Cs₂Rb₃NaFe₂Cl₁₁ (space group P-1) | ML-HSE06 | R (below E_g): 0.0564
K₂CdSb(TeH)Te₃ (space group P-1) | ML-r²SCAN and r²SCAN+rVV10 | R (below E_g): 0.186
La₃AlO₃N₂ (space group P1) | ML-r2SCAN | R (below E_g): 0.165
Nb₂Cu₂GeMo₂O₁₆ (space group Imm2) | ML-r2SCAN | R (below E_g): 0.179
Ba₆CdSn(BO₃)₆ (space group R-3) | ML-HSE06 | R (below E_g): 0.077
SrSn(AsO4)2 (space group C2/m) | ML-HSE06 | R (below E_g): 0.070
HgIn2TeSe3 (space group P1) | ML-r²SCAN and r²SCAN+rVV10 | R (below E_g): 0.239
Al₄SiTe₄ (space group Cc) | ML-HSE06 | R (below E_g): 0.234